Machine-learning estimates, not calculations

formula	functional	remark	work per unit area to separate the interface into two free surfaces [J m-2]
NdGa2(10-11) (P6/mmm) on BaPdS2(110) (Cmcm)	surrogate r2SCAN+rVV10	this method failed a lab check: work of separation	1.45
P63/mmc GaS(0001) on Fm-3m SrO(100)	surrogate r2SCAN+rVV10	-	0.32